formula; symmetry; case; functional; remark; result
rhombohedral Sn₃Ta₅Ba₂; R3m; -; ML-r2SCAN; -; formation energy -0.16 eV/atom
cubic lead telluride (111) with a rhombohedral molybdenum disulfide (0001) overlayer; -; -; ML-r²SCAN+rVV10; this method failed a lab check; work of separation 0.26 J/m²
orthorhombic Au₃NiLa; Cmmm; Au diffusion via vacancies, path: the easiest; ML-r²SCAN on a learned potential's paths; -; migration barrier 0.58 eV
rhombohedral zirconium dichloride (0001)/hexagonal neodymium oxide (0001) stack; -; -; ML-r²SCAN+rVV10 with HSE06 band edges; 4f levels left out; valence offset (film less substrate) 2.29 eV